| Crystal | Space group | Theory | Electron-phonon resistivity at 300 K [μΩ-cm] |
|---|---|---|---|
| Sc24AlZn5GaAg5 | Immm | ML-r2SCAN | 175 |
| Co2Ga | Pnma, no. 62 | ML-r2SCAN | 18.8 |